Task: estimate the ML-DFT (r2SCAN) result for amorphous Co57B43 oxide (remark: a learned potential made the glass).
Answer: static dielectric constant 8.9

Task: estimate the ML-r²SCAN+rVV10 with HSE06 band edges result for monolayer WSSe (S side down) on ZrSiS (remark: this method failed a lab check).
Answer: n-type barrier height 0.88 eV

Q: What does ML-DFT (r2SCAN) give for Mo in Al at 650 K?
A: The intergranular segregation free energy is -0.34 eV.

Q: What does ML-r²SCAN+U give for MgNi3Sb8O24 (P-1) (remark: without LO-TO splitting)?
A: The maximum zone-center phonon frequency (no LO-TO splitting) is 806 cm^-1.

Q: What does ML-DFT (r2SCAN) give for a neutral vacancy on the O sublattice in SrNp(PO4)2 (Cmce) (O-rich conditions)?
A: The energy of formation is 4.75 eV.

Q: What does ML-DFT (r2SCAN) give for amorphous Al74Si14Ti12 oxide (remark: a learned potential made the glass)?
A: The static dielectric constant is 9.1.

Task: estimate the ML-r²SCAN with HSE06's shift result for amorphous Nb72Ge19Hf9 oxide (remark: a learned potential made the glass; this method failed a lab check).
Answer: predicted optical gap E_opt from Tauc extrapolation 4.29 eV

Q: What does ML-r²SCAN with HSE06's shift give for glassy Ga42Se20Te38 (remark: a learned potential made the glass; this method failed a lab check)?
A: The predicted optical gap E_opt from Tauc extrapolation is 1.16 eV.